# Learned estimates of DFT results for known or invented materials

crystal & symmetry & system & theory & remark & result \\
\hline
Mo$_3$Si contact on GaN(000$\bar{1}$) & - & - & ML-r²SCAN & - & specific interfacial energy 1.76 J/m^2 \\
Rb$_2$K$_2$OBr$_2$ & I4/mmm & O vacancy diffusion, ion charge: -2, path: the easiest & ML-r²SCAN on a learned potential's paths & - & diffusion barrier 1.13 eV \\
crystalline NiMo gate electrode on a-ZrO$_2$ & - & - & ML-r²SCAN & a learned potential made the glass; this method failed a lab check & Φ$_m$,eff 4.08 eV \\
La(111)–Zr-terminated SrZrO$_3$(101) interface & - & - & ML-r²SCAN+rVV10 with HSE06 band edges & - & φ$_{Bn}$ 0.73 eV \\
gadolinium iron oxide (Gd$_3$FeO$_6$) & Cmc2$_1$ & - & ML-r²SCAN, with HSE06's ε∞ & - & static dielectric constant κ 15.0 \\
potassium iron oxide (K$_6$Fe$_2$O$_5$) & P$\bar{3}$1m & - & ML-r²SCAN+U & - & shear modulus μ 15.3 GPa \\
Hf$_3$Ti$_4$NiPt$_3$In$_3$Bi & Cm & - & ML-HSE06, on the structure from r²SCAN+rVV10 & - & electronic contribution to the relative permittivity at the HSE06 level 19.3 \\
ordered Ba$_{0.6}$Sr$_{0.4}$Br$_2$ & R$\bar{3}$m & - & ML-r²SCAN+rVV10 & - & average electron effective mass 0.63 m₀ \\
K$_3$VO$_3$S & P2$_1$/m & I substituting for S & ML-HSE & further charges may be stable & charge-state transition level (+/0) referenced to the VBM 2.70 eV \\
Al$_3$Sc(111)–Hf-terminated SrHfO$_3$(010) interface & - & - & ML-r²SCAN+rVV10 with HSE06 band edges & - & φ$_{Bn}$ 1.88 eV \\
Nb$_3$Re intermetallic & Fm$\bar{3}$m & (110) facet & ML-r²SCAN & - & E$_{ads}$(H) from r2SCAN -1.07 eV \\
ordered Ca$_{0.75}$Ba$_{0.25}$O & I4/mmm & - & ML-r²SCAN & - & static dielectric constant κ 28.5 \\
DyNiIn$_2$ intermetallic & Cmcm & - & ML-r²SCAN & - & Drude plasma energy ħΩ_p 3.76 eV \\
CdSiAsP & I212121 & (011) surface, from the bulk band edges & ML-HSE & - & valence band maximum below the vacuum level 5.01 eV \\
amorphous Al58Mg28As14 oxide & - & - & ML-r²SCAN & a learned potential made the glass & predicted band gap (tail states included) 3.68 eV \\
Pb$_{0.5}$Ba$_{0.5}$HfO$_3$/CaSnO$_3$ heterostructure, pseudomorphic on BaSn$_{0.25}$Ge$_{0.75}$O$_3$(001) & - & - & an ML model of a dielectric-dependent hybrid+SOC & this method failed a lab check & E$_v$(Ba$_{0.5}$Pb$_{0.5}$HfO$_3$) - E$_v$(CaSnO$_3$) 1.24 eV \\
TlScW2O8 & P2/c & Cl on O's site & ML-DD-RSH-CAM & further charges may be stable & charge-state transition level (+/0) referenced to the VBM 3.30 eV \\
Sr$_6$La$_2$Zn$_4$Pd$_3$Se$_3$ & Pmma & (111) facet & ML-r²SCAN & - & E$_{surf}$ 0.66 J/m^2 \\
Y$_2$O$_3$(110) with a Bi$_2$SiO$_5$(100) overlayer & - & - & ML-r²SCAN+rVV10 with HSE06 band edges & - & E$_v$(Bi$_2$SiO$_5$) - E$_v$(Y$_2$O$_3$) 0.21 eV \\
a-Hf-Zr-Sr-O (cation ratio Hf:Zr:Sr = 66:29:5) & - & - & ML-r²SCAN+rVV10 & a learned potential made the glass & formation energy E$_f$ -3.70 eV/atom \\
AuAl$_2$ contact on Si(110), with H segregation & - & - & ML-r²SCAN & - & specific interfacial energy 1.01 J/m^2 \\
calcium yttrium rhodium fluoride (CaY$_7$Rh$_7$F$_{44}$) & F$\bar{4}$3m & - & ML-HSE & - & predicted band gap 3.76 eV \\
NaBaAgGeO4 & Cmcm & - & ML-HSE & - & predicted band gap 3.09 eV \\
ScWAs3 & R-3m & - & ML-r²SCAN+rVV10 & - & predicted band gap 0.00 eV \\